Estimates from a network trained on simulations for possibly hypothetical materials (not first-principles results):

formula  theory  interface energy [J/m²]
Rh2Sn deposited on GaSb(100)  ML-DFT-r2SCAN  0.31
Ni3B deposited on GaP(110)  ML-DFT-r2SCAN  0.84